These calculated values have been blurred a little, so none is exact

At the approximate HSE06 level, Hf vacancy in HfO2 (Pca21) (remark: v_Hf(0) can rearrange into a lower defect; the host may rearrange around v_Hf(0); the host may rearrange around v_Hf(-1); v_Hf can rearrange into a lower defect) shows a (0/1-) acceptor level above the valence band of 1.75 eV.

At the approximate HSE06 level, a complex of a Li atom occupying an Al lattice site and a S atom occupying a N lattice site in AlN shows a (0/1-) acceptor level above the valence band of 1.66 eV.

According to approximate HSE06, a complex of an O atom occupying a N lattice site and a Si atom occupying a B lattice site in cubic BN (F-43m) has a (2+/0) transition level above the valence band of 4.14 eV.

According to approximate HSE06, a Ge atom occupying an Al lattice site in alpha-Al2O3 (R-3c) has a (1+/1-) transition level above the valence band of 6.2 eV.